Properties predicted by machine learning for known or invented materials (not simulated directly):

formula; symmetry; system; theory; lattice thermal conductivity along the c axis [W/mK]
CaSiO3 (calcium metasilicate); Imma, No. 74; at 300 K; ML-r²SCAN; 12.7